# Values estimated by a neural network

formula & space group & theory & result \\
\hline
monoclinic La5Tl2 & C2/c, no. 15 & ML-r2SCAN meta-GGA & plasma energy 1.57 eV \\
tetragonal Mg5AgZn4 & P4/mmm, no. 123 & ML-r2SCAN meta-GGA & plasma energy 7.88 eV \\
TiTeS & P3m1 & ML-r²SCAN+rVV10 & plasma energy 1.75 eV \\
monoclinic HfTaTe4 & P2/m, no. 10 & ML-r²SCAN+rVV10 & plasma energy 3.51 eV \\
tetragonal Au2Ge2Bi & I4/mmm, no. 139 & ML-r2SCAN meta-GGA & plasma energy 6.44 eV \\
BiWC2 & R-3m & ML-r²SCAN, from the Fermi surface & mean intraband plasma frequency 6.05 eV \\
LaPd3Au2 & P6/mmm & ML-r2SCAN meta-GGA & plasma energy 4.13 eV \\
orthorhombic La4Pt3P & Pmm2, no. 25 & ML-r2SCAN meta-GGA & plasma energy 3.40 eV \\
orthorhombic YInZn2 & Pnma, no. 62 & ML-r2SCAN meta-GGA & plasma energy 2.54 eV \\
tetragonal YbSc6Bi2Pt & P4mm, no. 99 & ML-r2SCAN meta-GGA & plasma energy 1.59 eV \\
orthorhombic Mg5MnRh6 & Cmmm, no. 65 & ML-r2SCAN meta-GGA & plasma energy 4.53 eV \\
orthorhombic Ti12Zn5Ag5Ir2 & Cmmm, no. 65 & ML-r2SCAN meta-GGA & plasma energy 2.32 eV \\
hexagonal HfRu6C4 & P63/mcm, no. 193 & ML-r2SCAN meta-GGA & plasma energy 3.37 eV \\
orthorhombic SrCo2Au3 & Cmcm, no. 63 & ML-r2SCAN meta-GGA & plasma energy 2.64 eV \\
Ni3Sb & Pm-3n & ML-r2SCAN meta-GGA & plasma energy 4.26 eV \\
monoclinic Mg2PtGe2 & C2/m, no. 12 & ML-r2SCAN meta-GGA & plasma energy 4.50 eV \\
Pd3Bi2Ga8 & P2/m & ML-r2SCAN meta-GGA & plasma energy 4.70 eV \\
Ba3Sr2Si3 & Immm & ML-r2SCAN meta-GGA & plasma energy 1.12 eV \\
tetragonal YMg2Ga9 & P4/mmm, no. 123 & ML-r2SCAN meta-GGA & plasma energy 7.20 eV \\
rhombohedral Tb2CuNi9Ge7Pt2 & R3m, no. 160 & ML-r2SCAN meta-GGA & plasma energy 3.88 eV \\
Sr3Pd4Ga4 & Immm & ML-r2SCAN meta-GGA & plasma energy 3.96 eV \\
Sr3PdRh & C2/m & ML-r2SCAN meta-GGA & plasma energy 2.39 eV \\
tetragonal Ni2NbO5 & I4mm, no. 107 & ML-r²SCAN+U & plasma energy 0.75 eV \\
tetragonal Mg4ZnHg6IrRh & P4/mmm, no. 123 & ML-r2SCAN meta-GGA & plasma energy 5.24 eV \\